A carbon-site vacancy in triclinic C10H16N10OS2 (P-1) (defect formation energy minimized over growth conditions) was studied in ML-r2SCAN with HSE06 band edges (remark: further charges may be stable), where its formation energy (EF = Eg/2) equals 0.61 eV. A chlorine atom occupying an oxygen lattice site in orthorhombic CaGeO3 (Pnma) (defect formation energy minimized over growth conditions) was studied in ML-r2SCAN with HSE06 band edges (remark: further charges may be stable), where its formation energy (EF = Eg/2) equals 2.59 eV. Within ML-r2SCAN with HSE06 band edges, a gallium atom occupying a silicon lattice site in triclinic SnTiCa2Si2O10 (P-1) (defect formation energy minimized over growth conditions) (remark: further charges may be stable) is found to have a formation energy (EF = Eg/2) of 0.87 eV. Se on P's site in BaPt2P3 (P21/c) (in the growth that favours it most) was studied in ML-r2SCAN with HSE06 band edges (remark: further charges may be stable), where its formation energy (EF = Eg/2) equals 1.30 eV. The arsenic self-interstitial in orthorhombic ScAsS3 (Pnma) (defect formation energy minimized over growth conditions) was studied in ML-r2SCAN+rVV10 with HSE06 band edges (remark: further charges may be stable), where its formation energy (EF = Eg/2) equals 0.82 eV. Within ML-r2SCAN+rVV10 with HSE06 band edges, a dysprosium atom occupying a barium lattice site in trigonal barium magnesium arsenide (BaMg2As2) (P-3m1) (defect formation energy minimized over growth conditions) (remark: further charges may be stable) is found to have a formation energy (EF = Eg/2) of 0.34 eV. Within ML-r2SCAN with HSE06 band edges, an oxygen-site vacancy in orthorhombic CaSO4 (Pnma) (defect formation energy minimized over growth conditions) (remark: further charges may be stable) is found to have a formation energy (EF = Eg/2) of 1.05 eV. N on O's site in Na2GeO3 (Cmc21) (in the growth that favours it most) was studied in ML-r2SCAN with HSE06 band edges (remark: further charges may be stable), where its formation energy (EF = Eg/2) equals 2.17 eV. A fluorine interstitial defect in orthorhombic ZnCd2Se2S (Cmc21) (defect formation energy minimized over growth conditions) was studied in ML-r2SCAN+rVV10 with HSE06 band edges (remark: further charges may be stable), where its formation energy (EF = Eg/2) equals 0.78 eV. Within ML-r2SCAN with HSE06 band edges, O on Se's site in Mg5SeS4 (I4/mmm) (in the growth that favours it most) (remark: further charges may be stable) is found to have a formation energy (EF = Eg/2) of 1.15 eV. Within ML-r2SCAN with HSE06 band edges, a fluorine atom occupying a selenium lattice site in cubic beryllium selenide (BeSe) (F-43m) (defect formation energy minimized over growth conditions) (remark: further charges may be stable) is found to have a formation energy (EF = Eg/2) of 2.17 eV. Within ML-r2SCAN with HSE06 band edges, a lanthanum atom occupying a barium lattice site in tetragonal Ga4CrBa2Se2S8 (P422) (defect formation energy minimized over growth conditions) (remark: further charges may be stable) is found to have a formation energy (EF = Eg/2) of 0.36 eV. A gallium atom occupying a tellurium lattice site in monoclinic TeSO4 (Cc) was studied in an ML model of the study of a defect (r2SCAN, against HSE06's band edges) (remark: further charges may be stable), where its mid-gap defect formation energy in the most favourable chemical-potential limit equals 1.35 eV. Within ML-r2SCAN+rVV10 with HSE06 band edges, a phosphorus atom occupying a selenium lattice site in monoclinic Sb2Se3 (C2/m) (defect formation energy minimized over growth conditions) (remark: further charges may be stable) is found to have a formation energy (EF = Eg/2) of 0.61 eV. Within ML-r2SCAN with HSE06 band edges, Al on Zn's site in Zn3TeS2 (Cc) (in the growth that favours it most) (remark: further charges may be stable) is found to have a formation energy (EF = Eg/2) of 0.06 eV. Within an ML model of the study of a defect (r2SCAN, against HSE06's band edges), a hydrogen interstitial defect in monoclinic ScCu2YTeSe3 (Pm) (remark: further charges may be stable) is found to have a mid-gap defect formation energy in the most favourable chemical-potential limit of 1.53 eV. A gallium atom occupying a germanium lattice site in orthorhombic Ag2GeS3 (Cmc21) was studied in an ML model of the study of a defect (r2SCAN, against HSE06's band edges) (remark: further charges may be stable), where its mid-gap defect formation energy in the most favourable chemical-potential limit equals 0.33 eV. Interstitial Li in InAlSb2 (P-4m2) (in the growth that favours it most) was studied in ML-r2SCAN+rVV10 with HSE06 band edges (remark: further charges may be stable), where its formation energy (EF = Eg/2) equals 0.48 eV. Within an ML model of the study of a defect (r2SCAN, against HSE06's band edges, with one trapped carrier's self-interaction removed), La on Sc's site in ScOF (P4/nmm) (remark: further charges may be stable) is found to have a mid-gap defect formation energy in the most favourable chemical-potential limit of 1.88 eV. Within ML-r2SCAN+rVV10 with HSE06 band edges, a phosphorus atom occupying a silicon lattice site in stannite ZnCu2SiSe4 (defect formation energy minimized over growth conditions) (remark: further charges may be stable) is found to have a formation energy (EF = Eg/2) of 1.92 eV. A tantalum atom occupying a zinc lattice site in triclinic zinc indium hafnium nitride (ZnInHfN3) (P1) was studied in an ML model of the study of a defect (r2SCAN, against HSE06's band edges) (remark: further charges may be stable), where its mid-gap defect formation energy in the most favourable chemical-potential limit equals 0.73 eV. Interstitial F in PNF2 (Cmc21) (in the growth that favours it most) was studied in ML-r2SCAN+rVV10 with HSE06 band edges (remark: further charges may be stable), where its formation energy (EF = Eg/2) equals 1.83 eV. Within an ML model of the study of a defect (r2SCAN, against HSE06's band edges), an erbium atom occupying a barium lattice site in orthorhombic barium titanium oxide (BaTiO3) (C2221) (remark: further charges may be stable) is found to have a mid-gap defect formation energy in the most favourable chemical-potential limit of -0.45 eV. A rhodium atom occupying a silicon lattice site in monoclinic ZnSiO3 (C2/c) (defect formation energy minimized over growth conditions) was studied in ML-r2SCAN with HSE06 band edges (remark: further charges may be stable), where its formation energy (EF = Eg/2) equals 2.27 eV.